Estimates for ideal, clean interfaces

When TiSb₂(101) [I4/mcm]/NbIr₃(100) [Pm-3m] is calculated with surrogate r2SCAN+rVV10, the work of separation W_sep is 3.97 J/m2. When MoO₂(001) [P4₂/mnm]/TaB₂(10-12) [P6/mmm] is calculated with surrogate r2SCAN+rVV10, the work of separation W_sep is 2.62 J/m2. We ran surrogate r2SCAN+rVV10 on P21/c Ca3WO6(001) on P-4m2 AlInAs2(112) [zincblende (110)] and found that its work of separation W_sep is 1.19 J/m2. We ran surrogate r2SCAN+rVV10 on P-31m Ta2N(10-10) on Pbca HfO2(010) (remark: this method failed a lab check: work of separation) and found that its work of separation W_sep is 3.28 J/m2. We ran surrogate r2SCAN+rVV10 on Fm-3m NiSi2(111) on C2/m TaAs2(20-1) and found that its work of separation W_sep is 1.75 J/m2. When BaS(100) [Fm-3m]/BeO(10-10) [P6₃mc] is calculated with surrogate r2SCAN+rVV10, the work of separation W_sep is 0.97 J/m2. When Na(110) [Im-3m]/La(110) [Fm-3m] is calculated with surrogate r2SCAN+rVV10, the work of separation W_sep is 0.82 J/m2. We ran surrogate r2SCAN+rVV10 on F-43m CdS(110) on F-43m ScNiSb(100) and found that its work of separation W_sep is 1.13 J/m2. We ran surrogate r2SCAN+rVV10 on I4/mmm TaNi2(001) on Pm-3n Nb3Sn(110) and found that its work of separation W_sep is 4.61 J/m2. We ran surrogate r2SCAN+rVV10 on Hf₅Si₃(0001) [P6₃/mcm]/ZnS(0001)B [P6₃mc] (remark: this method failed a lab check: work of separation) and found that its work of separation W_sep is 2.46 J/m2. We ran surrogate r2SCAN+rVV10 on TaSi₂(10-11) [P6₄22]/V₃Si(100) [Pm-3n] and found that its work of separation W_sep is 3.99 J/m2. We ran surrogate r2SCAN+rVV10 on Mo₃Si(111) [Pm-3n]/InGaO₃(0001) [P6₃/mmc] (remark: this method failed a lab check: work of separation) and found that its work of separation W_sep is 2.46 J/m2. When TiN(100) [Fm-3m]/RbN₃(112) [I4/mcm] is calculated with surrogate r2SCAN+rVV10 (remark: this method failed a lab check: work of separation), the work of separation W_sep is 0.72 J/m2. We ran surrogate r2SCAN+rVV10 on MoSi₂(001) [I4/mmm]/Cs₂TeCl₆(100) [Fm-3m] (remark: this method failed a lab check: work of separation) and found that its work of separation W_sep is 0.37 J/m2. We ran surrogate r2SCAN+rVV10 on Fm-3m Ir(111) on P213 RuSi(100) (remark: this method failed a lab check: work of separation) and found that its work of separation W_sep is 4.46 J/m2. We ran surrogate r2SCAN+rVV10 on TaRu(101) [P4/mmm]/FeNi(001) [P4/mmm] and found that its work of separation W_sep is 5.08 J/m2. When P63/mmc Zr2InN(10-10) on P63/mmc Dy(0001) is calculated with surrogate r2SCAN+rVV10, the work of separation W_sep is 1.93 J/m2. We ran surrogate r2SCAN+rVV10 on R3c Ag3AsS3(11-20) on Fm-3m CoO(100) and found that its work of separation W_sep is 0.8 J/m2. When Zr₅Si₃(10-10) [P6₃/mcm]/SmRh(110) [Pm-3m] is calculated with surrogate r2SCAN+rVV10, the work of separation W_sep is 3.08 J/m2. When Ca(001) on baddeleyite-type HfO₂(111) is calculated with surrogate r2SCAN+rVV10 (remark: this method failed a lab check: a work of adhesion's change between two substrates), the work of separation W_sep is 1.17 J/m2. We ran surrogate r2SCAN+rVV10 on Pm-3m FeCo(110) on I4/mmm Gd2BiO2(001) and found that its work of separation W_sep is 2.93 J/m2. We ran surrogate r2SCAN+rVV10 on NbSi₂(10-10) [P6₂22]/BaS₃(001) [P-42₁m] (remark: this method failed a lab check: work of separation) and found that its work of separation W_sep is 2.36 J/m2. We ran surrogate r2SCAN+rVV10 on HfGe₂(010) [Cmcm]/Ag₂ZnSnS₄(103) [I-42m] (remark: this method failed a lab check: work of separation) and found that its work of separation W_sep is 1.9 J/m2. When SrRuO₃(100) [Pnma]/BaTiO₃(110) [P4mm] is calculated with surrogate r2SCAN+rVV10 (remark: this method failed a lab check: work of separation), the work of separation W_sep is 3.24 J/m2. When BiAlO₃(11-20) [R3c]/La₃TaO₇(001) [Cmcm] is calculated with surrogate r2SCAN+rVV10, the work of separation W_sep is 1.81 J/m2. We ran surrogate r2SCAN+rVV10 on Ta₆S(10-1) [C2/c]/Pd₄S(001) [P-42₁c] and found that its work of separation W_sep is 4.41 J/m2. We ran surrogate r2SCAN+rVV10 on PdCoO₂(01-12) [R-3m]/NiSi(001) [Pnma] and found that its work of separation W_sep is 2.53 J/m2. We ran surrogate r2SCAN+rVV10 on BaNiO₃(10-10) [P6₃/mmc]/Sr₄As₂O(101) [I4/mmm] and found that its work of separation W_sep is 1.28 J/m2. We ran surrogate r2SCAN+rVV10 on CuRhO₂(01-12) [R-3m]/AlInAs₂(100) [P-4m2] [zincblende (110)] and found that its work of separation W_sep is 2 J/m2. We ran surrogate r2SCAN+rVV10 on Mo(110) [Im-3m]/HfN(100) [Fm-3m] and found that its work of separation W_sep is 3.62 J/m2. We ran surrogate r2SCAN+rVV10 on Ti₅Al₂C₃(0001) [R-3m]/Mg(10-11) [P6₃/mmc] and found that its work of separation W_sep is 2.59 J/m2. When Hf₂Ge(112) [I4/mcm]/TiIr₃(111) [Pm-3m] is calculated with surrogate r2SCAN+rVV10, the work of separation W_sep is 4.69 J/m2.